# Properties predicted by machine learning for known or invented materials (not simulated directly)

When EuPPb [P4/nmm, #129] is calculated with ML-r2SCAN+rVV10, the worst-axis ρ_0λ is 57 ×10⁻¹⁶ Ω m².
When GaPd3 [Pmmn, #59] is calculated with ML-r2SCAN, the worst-axis ρ_0λ is 18.2 ×10⁻¹⁶ Ω m².
When Ca2Ni3Sn [R-3m] is calculated with ML-r2SCAN, the worst-axis ρ_0λ is 19.1 ×10⁻¹⁶ Ω m².
We ran ML-r2SCAN on MgRe2Sc8 [C2/m, #12] and found that its worst-axis ρ_0λ is 38.2 ×10⁻¹⁶ Ω m².
We ran ML-r2SCAN on Al4BGe2S4Si [P3m1, #156] and found that its worst-axis ρ_0λ is 422 ×10⁻¹⁶ Ω m².
When Ti3Co2Zn4 [C2/c] is calculated with ML-r2SCAN, the worst-axis ρ_0λ is 32.2 ×10⁻¹⁶ Ω m².
When Au12Mn3Nb [P4/mmm, #123] is calculated with ML-r2SCAN, the worst-axis ρ_0λ is 20.9 ×10⁻¹⁶ Ω m².
When Au2GaSeSr6 [R3, #146] is calculated with ML-r2SCAN, the worst-axis ρ_0λ is 63 ×10⁻¹⁶ Ω m².
When Au3CuPd2Pt3Te2Zr2 [P4/mmm, #123] is calculated with ML-r2SCAN, the worst-axis ρ_0λ is 58 ×10⁻¹⁶ Ω m².
When AuBa4Mg3PdSn7 [P1, #1] is calculated with ML-r2SCAN, the worst-axis ρ_0λ is 90 ×10⁻¹⁶ Ω m².
We ran ML-r2SCAN on Ga3Mg2Ni [Cm, #8] and found that its worst-axis ρ_0λ is 19.9 ×10⁻¹⁶ Ω m².
We ran ML-r2SCAN on In3MgNi4 [P4/mmm, #123] and found that its worst-axis ρ_0λ is 9.7 ×10⁻¹⁶ Ω m².
We ran ML-r2SCAN on LaPt3Sn [P4mm, #99] and found that its worst-axis ρ_0λ is 18.5 ×10⁻¹⁶ Ω m².
We ran ML-r2SCAN+rVV10 on Ca7InN2PSr [R3m, #160] and found that its worst-axis ρ_0λ is 238 ×10⁻¹⁶ Ω m².
When Y4VNiSn5Rh7 [Cmmm] is calculated with ML-r2SCAN, the worst-axis ρ_0λ is 51 ×10⁻¹⁶ Ω m².
We ran ML-r2SCAN on Fe3MnZr2 [R-3m, #166] and found that its worst-axis ρ_0λ is 22.9 ×10⁻¹⁶ Ω m².
We ran ML-r2SCAN on Ag3La2NiSn4 [C2/m, #12] and found that its worst-axis ρ_0λ is 26.5 ×10⁻¹⁶ Ω m².
When Ge2HSc [P4/mmm, #123] is calculated with ML-r2SCAN, the worst-axis ρ_0λ is 10.8 ×10⁻¹⁶ Ω m².
We ran ML-r2SCAN on H6LaPd3 [R3, #146] and found that its worst-axis ρ_0λ is 27.8 ×10⁻¹⁶ Ω m².
We ran ML-r2SCAN on HfPdPtSr [I-4m2, #119] and found that its worst-axis ρ_0λ is 32.2 ×10⁻¹⁶ Ω m².
When CaCu2Mn4 [I4/mmm, #139] is calculated with ML-r2SCAN, the worst-axis ρ_0λ is 29.0 ×10⁻¹⁶ Ω m².
We ran ML-r2SCAN on Sc4MgPdIn2 [R-3m] and found that its worst-axis ρ_0λ is 30.0 ×10⁻¹⁶ Ω m².
When NiSe4Sn2 [C2/m, #12] is calculated with ML-r2SCAN, the worst-axis ρ_0λ is 89 ×10⁻¹⁶ Ω m².
When AlBa2CoCu6 [R-3m, #166] is calculated with ML-r2SCAN, the worst-axis ρ_0λ is 37.3 ×10⁻¹⁶ Ω m².
We ran ML-r2SCAN on AuGe5La8 [I-4, #82] and found that its worst-axis ρ_0λ is 91 ×10⁻¹⁶ Ω m².
When BaGe2NbPt [I-4m2, #119] is calculated with ML-r2SCAN, the worst-axis ρ_0λ is 47.8 ×10⁻¹⁶ Ω m².
When CoPt2Si2 [R-3m, #166] is calculated with ML-r2SCAN, the worst-axis ρ_0λ is 23.8 ×10⁻¹⁶ Ω m².
We ran ML-r2SCAN on AlV36Ga2Au9 [P-1] and found that its worst-axis ρ_0λ is 36.5 ×10⁻¹⁶ Ω m².
When LiMo6Se8 [R-3] is calculated with ML-r2SCAN, the worst-axis ρ_0λ is 52 ×10⁻¹⁶ Ω m².
When Bi4NbRu2 [C2/m, #12] is calculated with ML-r2SCAN, the worst-axis ρ_0λ is 40.5 ×10⁻¹⁶ Ω m².
When Ga8Pd9Rh2TlY4 [P-4m2, #115] is calculated with ML-r2SCAN, the worst-axis ρ_0λ is 27.7 ×10⁻¹⁶ Ω m².
When In3NiPd2Sc3 [P-62m, #189] is calculated with ML-r2SCAN, the worst-axis ρ_0λ is 21.2 ×10⁻¹⁶ Ω m².